Neural-network predictions for real and hypothetical materials (not simulated directly):

With ML-r²SCAN with HSE06 band edges, we obtain for B(O) in LiAlSb₄O₈ (space group P-4b2) (Δμ at the growth limit of lowest defect ΔHf) (remark: further charges may be stable) a defect formation energy E^f for a mid-gap Fermi level of 4.68 eV. Calculations on Zr(Y) in yttria (space group P-3m1) (Δμ at the growth limit of lowest defect ΔHf) with ML-r²SCAN with HSE06 band edges (remark: further charges may be stable) yield a defect formation energy E^f for a mid-gap Fermi level of -0.72 eV.